Surrogate-model predictions

crystal  case  method  remark  E_C − ε(-1/-2) [eV]
cubic Sc2O3  Mg_Sc substitution beside Fe on the Sc site  estimated HSE06  shallow levels aren't counted  2.18